README: all listed values are machine-learned estimates of what the stated method would give and should not be cited as calculations or measurements. Some random noise has been added.

The estimated r2SCAN+rVV10 number for the work of adhesion (energy per area to part the interface into relaxed surfaces, leaving the impurity where the energy is lower) of the Mg(0001)/B-ended MgB₂(0001) boundary decorated with an amount of Mg equivalent to 0.57 ML (remark: this method has passed no lab check, and failed one on pairs that react) is 2.0 J/m².
The total binding energy (fully separated minus clustered, neutral charge states throughout) for the Bi2V complex in diamond cubic Si, according to estimated HSE06, is 4.1 eV.
The estimated HSE06 functional places the interstitial detachment energy (cost of moving the added interstitial far from the cluster, all species neutral) for the defect in Ge made by adding the Hf_i defect to a single Ga3V defect at about 2.5 eV.
Based on estimated r2SCAN+rVV10, the relaxed film-substrate work of separation for Pd(001) bonded to RuO₂(100) with an amount of O equivalent to 0.91 ML in between (remark: this method has passed no lab check, and failed one on pairs that react) is estimated at 1.78 J/m².
The value we adopt for the estimated HSE06 binding energy (positive if they attract) (between neutral defects) of the vanadium interstitial complexed with an As-site vacancy in B3 AlAs is 2.6 eV.
At the estimated HSE06 level, the stepwise interstitial binding energy for one Ag atom in an interstitial position held at a vacant site bordered by two Te in substitutional positions in diamond cubic Si (Fd-3m) (remark: all defects neutral) is about 2.5 eV.
The entry for the Te_Se substitutional defect immediately neighbouring P occupying one Mo site in 1L MoSe₂ records the estimated HSE06 pairing energy (isolated neutral defects minus neutral pair, positive if bound) as 0.55 eV.
For a pair made of a substitutional tin impurity and a substitutional barium impurity in diamond-cubic germanium (Fd$\bar{3}$m), we find the estimated HSE06 binding energy of the complex (isolated defects minus complex) for neutral defects to be 0.12 eV.
For the titanium–barium complex (Ti_i–Ba_Ge) in tetragonal germanium dioxide, the E_b (neutral pair from neutral constituents, positive = bound) expected from estimated HSE06 is 6.0 eV.
Estimated pair binding energy (neutral pair from neutral constituents, > 0 is attractive) for the carbon–copper complex (C(O)–Cu(i)) in disilicon dinitride oxide (Si2N2O) (Cmc21, No. 36) (estimated HSE06): 4.6 eV.
In the case of a vacancy–sodium defect pair (V_B–Na_B) in hexagonal BN, the binding energy (neutral pair from neutral constituents, positive if bound) from estimated HSE06 is about 3.1 eV.
The estimated HSE06 result for the binding energy (positive if they attract) (between neutral defects) of a nearest-neighbor Cl_i–Ni_i pair in diamond-cubic germanium (Fd-3m) is 0.3 eV.
